Surrogate-model predictions for known or invented materials (not simulated directly):

[ML-r²SCAN] crystalline V3LaN4 on amorphous HfO2 with 7 O/nm² between them (remark: a learned potential made the glass; this method failed a lab check): metal gate effective work function = 4.78 eV
[ML-r²SCAN] Ta3V on amorphous ZrO2 with 7 O/nm² between them (remark: a learned potential made the glass; this method failed a lab check): metal gate effective work function = 3.99 eV